Machine-learning estimates, not calculations

Calculations on cubic CoSi2(110) covered by cubic Laves phase YPt2(111) with surrogate r²SCAN+rVV10 yield a work of separation of 3.45 J/m².